# Values estimated by a neural network

Q: What does ML-r2SCAN meta-GGA give for HfNi2Sn2Ti (Pm, #6)?
A: The r2SCAN high-frequency relative permittivity is 21.2.

Task: estimate the ML-r2SCAN meta-GGA result for a-Y0.45Si0.36Sr0.19Ox (remark: a learned potential made the glass).
Answer: estimated gap with tail states 4.38 eV

Task: estimate the ML-r2SCAN, quasi-harmonic to first order result for AgSn3Y3 (C2/m, #12).
Answer: mean linear thermal expansion coefficient at 300 K from r2SCAN 12.7 ppm/°C

Q: What does ML-r2SCAN+rVV10 give for the Tl(0001)/SrHfO3(001) interface (remark: this method failed a lab check)?
A: The interface separation energy is 0.60 J m-2.

Task: estimate the ML-r2SCAN meta-GGA result for the (001) surface of Cs2CuF5 (Pnma).
Answer: H2O adsorption energy (r2SCAN) -0.60 eV

Q: What does ML-r2SCAN+U give for NbO8SbSn4 (Cmmm, #65) (remark: without LO-TO splitting)?
A: The ω_max(Γ) is 768 cm-1.

Task: estimate the ML-r2SCAN meta-GGA result for Co16Ga2NiPd3Y6 (Pm, #6).
Answer: formation energy -0.26 eV/atom

Q: What does ML-r2SCAN meta-GGA give for the (010) surface of AlO12SbTi4 (P21212, #18)?
A: The surface energy σ is 1.16 J m-2.

Q: What does ML-r2SCAN+rVV10 give for Cu(111) on BeO(11−20) (wurtzite structure) (remark: this method failed a lab check)?
A: The interface separation energy is 0.64 J m-2.

Task: estimate the ML-r2SCAN with HSE06's shift result for amorphous silicon yttrium tungsten oxynitride (Si0.63Y0.25W0.12O1.501N0.329) (remark: a learned potential made the glass; this method failed a lab check).
Answer: estimated Tauc band gap 4.28 eV

Task: estimate the ML-r2SCAN meta-GGA result for a largely disordered BaW/a-Al2O3 stack (remark: a learned potential made the glass).
Answer: W_sep (unrelaxed) 2.63 J m-2

Q: What does ML-r2SCAN+rVV10 give for hexagonal C(0001) on top of CsPbF3(100) (remark: this method failed a lab check)?
A: The work of separation per unit area is 0.27 J m-2.

Q: What does ML-r2SCAN meta-GGA give for Al3EuGa (I4mm, #107)?
A: The B0 is 65 GPa.

Q: What does ML-r2SCAN meta-GGA give for Au4ZnSi3 (Pmn21)?
A: The room-temperature resistivity is 44.3 uOhm cm.

Task: estimate the ML-r2SCAN meta-GGA result for the (201) surface of MgPr2Si2 (P4/mbm, #127).
Answer: surface energy σ 1.16 J m-2

Q: What does ML-r2SCAN+rVV10 give for amorphous lanthanum zirconium oxynitride (La0.57Zr0.43O1.164N0.367) (remark: a learned potential made the glass)?
A: The tensile modulus is 94 GPa.